Neural-network predictions for known or invented materials (not simulated directly).

Q: What does ML-r2SCAN give for the (110) face of monoclinic LaZrZn2Pt2Rh2 in Cm?
A: The work function is 3.38 eV.

Q: What does ML-DD-RSH-CAM give for a fluorine vacancy (V(F)) in monoclinic BaZr2F10 (barium zirconium fluoride) in C2/c (remark: further charges may be stable)?
A: The transition level above valence band (+1/0) is 8.93 eV.

Task: estimate the ML-RPBE result for the (001) face of tetragonal TbCoGaO (terbium cobalt gallium oxide) in P4/nmm.
Answer: adsorption energy of O by RPBE -0.81 eV

Task: estimate the ML-r2SCAN+U result for the (10-11) surface of KFe(SeO3)2 in P-3m1.
Answer: ionization energy 5.95 eV

Task: estimate the ML-r2SCAN result for the a-SiO2/a-HfO2 interface with Sr–Pr oxide interlayer (cation ratio 75:25) (remark: a learned potential made the glass; this method failed a lab check; the HfO2 is largely crystalline).
Answer: threshold shift -1.053 V

Task: estimate the ML-r2SCAN result for orthorhombic Sr3(AlO3)As in P2_12_12_1.
Answer: electronic permittivity 4.65

Task: estimate the ML-r2SCAN+rVV10 with HSE06 band edges result for orthorhombic Sc2S3 (001) deposited on tetragonal Ba2ZrO4 (001).
Answer: valence offset (film less substrate) 1.60 eV

Task: estimate the ML-r2SCAN result for crystalline RuW on amorphous Al2O3 (remark: a learned potential made the glass; this method failed a lab check).
Answer: effective work function 4.51 eV

Task: estimate the ML-r2SCAN with HSE06 band edges result for Li on Mg's site in MgSiP2 in Pna21 (in the growth that favours it most) (remark: further charges may be stable).
Answer: formation energy with Fermi level in mid gap 0.38 eV

Q: What does ML-r2SCAN+D3 give for amorphous SiSbTeS (atomic ratio Si:Sb:Te:S = 17:6:46:31) (remark: a learned potential made the glass)?
A: The predicted gap without tail states is 1.36 eV.

Q: What does ML-r2SCAN give for tetragonal Ag2MnGeS4 in I-42m (temperature: 300)?
A: The mean lattice thermal conductivity with one isotope of each element at 300 K by the Boltzmann equation in r2SCAN is 0.91 W/(m K).

Q: What does ML-HSE06 give for S vacancy in KInP2S7 in C2 (remark: further charges may be stable)?
A: The transition level above valence band (+1/0) is 0.84 eV.